formula & symmetry & theory & result \\
\hline
monoclinic aluminium metaphosphate & P2$_{1}$/c & ML-r2SCAN meta-GGA & rigidity modulus 50 GPa \\
monoclinic Fr$_{2}$Rb$_{11}$Li$_{6}$H$_{19}$ & C2/m & ML-r2SCAN+rVV10 & average electron effective mass 0.7 mₑ \\